# A fitted model's guesses for known or invented materials (not first-principles results)

BePd–Ge(100) interface / ML-r²SCAN with HSE06 band edges (remark: this method failed a lab check) / electron injection barrier 0.61 eV
Ta5Si3 on ZnO(000-1) / ML-r²SCAN with HSE06 band edges (remark: this method failed a lab check) / electron injection barrier 0.02 eV